Estimated by a model fitted to DFT

| formula | theory | remark | W_sep [J m⁻²] |
|---|---|---|---|
| P-4m2 Si3Ge(110) [diamond structure (100)] on Fd-3m Ge(100) | ML-estimated r2SCAN+rVV10 | - | 1.8 |
| Fm-3m Ni(100) on Pna21 BiInO3(100) | ML-estimated r2SCAN+rVV10 | this method failed a lab check: work of separation | 2 |
| MoC(10-10) with a LaRh2(111) overlayer | ML-estimated r2SCAN+rVV10 | - | 3.5 |
| CuPd(110) on Al-ended AlB2(0001) (aluminium diboride structure) | ML-estimated r2SCAN+rVV10 | this method has passed no lab check, and failed one on pairs that react | 4.1 |